# A fitted model's guesses for possibly hypothetical materials (not calculations)

ML-HSE06 + spin-orbit coupling run on InAs0.0625P0.9375/In0.875Ga0.125As0.9375P0.0625 on In0.75Ga0.25P(001) (remark: this method failed a lab check) finished: conduction band offset of In0.875Ga0.125As0.9375P0.0625 with respect to InAs0.0625P0.9375 = -0.38 eV
ML-HSE06 + spin-orbit coupling run on interface of CdSTe (Te content 6.25%) with InGaAs (In content 25%), coherently strained to (001)-oriented GaP0.0625Sb0.9375 (remark: this method failed a lab check) finished: conduction band offset of In0.25Ga0.75As with respect to CdS0.9375Te0.0625 = -0.21 eV
ML-HSE06 + spin-orbit coupling run on interface of InGaN (In content 25%) with AlGaN (Al content 31.25%), coherently strained to (10−10)-oriented GaN (remark: this method failed a lab check) finished: conduction band offset of Al0.3125Ga0.6875N with respect to In0.25Ga0.75N = 0.91 eV
ML-HSE06 + spin-orbit coupling run on interface of InAlAs (In content 43.75%) with InGaP (In content 81.25%), coherently strained to (001)-oriented InP (remark: this method failed a lab check) finished: conduction band offset of In0.8125Ga0.1875P with respect to In0.4375Al0.5625As = -0.27 eV
ML-HSE06 + spin-orbit coupling run on InP/In0.4375Al0.5625As on GaAs(001) (remark: this method failed a lab check) finished: conduction band offset of In0.4375Al0.5625As with respect to InP = 0.37 eV
ML-HSE06 + spin-orbit coupling run on interface of magnesium telluride with ZnMgTe (Zn content 18.75%), coherently strained to (001)-oriented CdTe (remark: this method failed a lab check) finished: conduction band offset of Zn0.1875Mg0.8125Te with respect to MgTe = -0.18 eV
ML-HSE06 + spin-orbit coupling run on interface of AlGaN (Al content 25%) with InAlN (In content 37.5%), coherently strained to (0001)-oriented GaN (remark: this method failed a lab check) finished: conduction band offset of In0.375Al0.625N with respect to Al0.25Ga0.75N = -0.69 eV
ML-HSE06 + spin-orbit coupling run on In0.5625Ga0.4375As0.875P0.125/Cd0.6875Mg0.3125Se on In0.25Al0.75As(001) (remark: this method failed a lab check) finished: conduction band offset of Cd0.6875Mg0.3125Se with respect to In0.5625Ga0.4375As0.875P0.125 = 0.14 eV
ML-HSE06 + spin-orbit coupling run on interface of Hg0.5Zn0.3125Mg0.1875Te with CdMgTe (Cd content 75%), coherently strained to (001)-oriented Hg0.3125Cd0.6875Te (remark: this method failed a lab check) finished: conduction band offset of Cd0.75Mg0.25Te with respect to Hg0.5Zn0.3125Mg0.1875Te = 0.57 eV
ML-HSE06 + spin-orbit coupling run on In0.3125Ga0.6875As/In0.8125Al0.1875As0.8125P0.1875 on GaAs(110) (remark: this method failed a lab check) finished: conduction band offset of In0.8125Al0.1875As0.8125P0.1875 with respect to In0.3125Ga0.6875As = 0.00 eV
ML-HSE06 + spin-orbit coupling run on Al0.625Ga0.375As0.25Sb0.75/Ge on InP(001) (remark: this method failed a lab check) finished: conduction band offset of Ge with respect to Al0.625Ga0.375As0.25Sb0.75 = -0.71 eV
ML-HSE06 + spin-orbit coupling run on interface of HgZnSe (Hg content 56.25%) with InGaAs (In content 31.25%), coherently strained to (110)-oriented In0.375Ga0.625P (remark: this method failed a lab check) finished: conduction band offset of In0.3125Ga0.6875As with respect to Hg0.5625Zn0.4375Se = 0.65 eV
ML-HSE06 + spin-orbit coupling run on interface of In0.5625Al0.4375As0.9375Sb0.0625 with InAlAs (In content 50%), coherently strained to (001)-oriented AlP0.6875Sb0.3125 (remark: this method failed a lab check) finished: conduction band offset of In0.5Al0.5As with respect to In0.5625Al0.4375As0.9375Sb0.0625 = 0.13 eV
ML-HSE06 + spin-orbit coupling run on interface of In0.6875Ga0.3125As0.5625P0.4375 with zinc selenide, coherently strained to (001)-oriented Zn0.6875Cd0.3125S (remark: this method failed a lab check) finished: conduction band offset of ZnSe with respect to In0.6875Ga0.3125As0.5625P0.4375 = 0.43 eV
ML-HSE06 + spin-orbit coupling run on MgSe/In0.0625Al0.9375Sb on InAs(110) (remark: this method failed a lab check) finished: conduction band offset of In0.0625Al0.9375Sb with respect to MgSe = 0.36 eV
ML-HSE06 + spin-orbit coupling run on interface of ZnMgTe (Zn content 56.25%) with In0.4375Al0.375Ga0.1875As, coherently strained to (001)-oriented Zn0.0625Cd0.9375Se (remark: this method failed a lab check) finished: conduction band offset of In0.4375Al0.375Ga0.1875As with respect to Zn0.5625Mg0.4375Te = -1.17 eV